Throughout this document, values are a machine-learned model's estimates of what the named functional would produce, not calculations or measurements. Some random noise has been added.

Q: What is the estimated r2SCAN dopant segregation energy for one Te atom in place of a host Si atom at the buried interface of Ni2In3-covered Si(001) (remark: an idealized interface)? A: -1.48 eV.
Going by estimated r2SCAN+rVV10, the work of separation for the Re(0001)/tugarinovite-type MoO2(-101) boundary decorated with Zr at an areal density of 13.6 nm^-2 (remark: this method has passed no lab check, and failed one on pairs that react) should be 4.7 J/m2.
If estimated r2SCAN is used for the Fe_i defect located at the Si(111)/V3Pt (relaxed from COD 1538794) boundary (remark: an idealized interface), the resulting dopant segregation energy (positive if the dopant prefers the semiconductor interior to every interface site) is -1.9 eV.
With the estimated HSE06 functional, the binding energy (drop in energy from two distant neutral defects to one neutral pair) for interstitial Ni and vanadium occupying one Si site in adjacent positions in the Si (Fd-3m) lattice works out to about 2.2 eV.
Our estimated r2SCAN estimate of the work of separation (relaxed, with the impurity staying on whichever surface gives the lower energy) for a film of Rh(001) on LaScO3(100) (orthorhombic perovskite structure) with H at a coverage of 0.50 ML at the interface (remark: not checked against measurements) is about 1.1 J/m2.
Note on the Sc_i defect added to a vacancy whose nearest neighbours include four As in Si: interstitial binding energy (relative to the existing neutral cluster and a distant neutral interstitial, positive if bound) with estimated HSE06 is 2.4 eV.
What does estimated r2SCAN give for the relaxed work of separation (cost per unit area of detaching the film, with the impurity on the more favourable face) of the Nb(110)/TiAl-ended Ti3AlN(111) (antiperovskite structure) junction incorporating F at 5.1 atoms per nm² (remark: not checked against measurements)? 1.7 J/m².
In the estimated HSE06 description of the 1NN complex of a single N atom replacing Ge with Nb at a site normally held by Si in SiGe, ordered as zinc blende (the real alloy is random), the pairing energy (isolated neutral defects minus neutral pair, positive if bound) is 2.4 eV.
With estimated HSE06, the pair binding energy (energy of the isolated neutral defects minus that of the neutral pair) for Cl on the O sublattice with one Co atom in an interstitial position as its nearest neighbour in SnO is 0.1 eV.
Q: What is the estimated HSE06 cumulative binding energy for a vacancy decorated with one Be and two S on adjacent substitutional sites in Si (Fd-3m) (remark: all defects neutral)? A: about 7.2 eV.
For the binding energy (energy released when two neutral defects form a neutral pair) of SiGe, ordered as zinc blende (the real alloy is random) with the Fe-on-Si substitution sitting right next to Au occupying one Si site, estimated HSE06 yields about 0.5 eV.
For a single Cl interstitial and a single Ti atom replacing Zn in adjacent positions in the ZnO lattice, we find the estimated HSE06 defect binding energy (pair and separate parts all uncharged, positive means bound) to be 2.7 eV.
Result for an interface holding 6.2 atoms/nm² of Cl between Ni(001) and TaN(001) (rock salt structure) (remark: not checked against measurements), estimated r2SCAN level, relaxed work of separation: 0.59 J/m2.
The predicted interstitial detachment energy (cost of moving the added interstitial far from the cluster, all species neutral) for the vacancy-dopant cluster GaV in Ge (Fd-3m) after capturing interstitial Co, using estimated HSE06, is 3.2 eV.
In this work, the work of adhesion (energy per area to part the interface into relaxed surfaces, leaving the impurity where the energy is lower) for the TiN(001)-on-Mo2C(111) (ζ-Fe2N structure) interface carrying S at an areal density of 7.5 nm^-2 (remark: this method has passed no lab check, and failed one on pairs that react) at the estimated r2SCAN+rVV10 level is 1.2 J/m2.
Our estimated r2SCAN+rVV10 estimate of the relaxed work of separation (cost per unit area of detaching the film, with the impurity on the more favourable face) for Bi(0001) deposited over Zr at 1 monolayer coverage on rock salt-type MgO(001) (remark: this method failed a lab check: a work of adhesion's change between two substrates) is 0.4 J/m².
The relaxed separation work (lower of the values for leaving the impurity on the film or on the substrate) obtained with estimated r2SCAN+rVV10 for Ag(111) on Ta3N5(110) (pseudobrookite structure) with S at 0.81 monolayer coverage between them (remark: this method failed its lab check) is about 0.7 J/m².
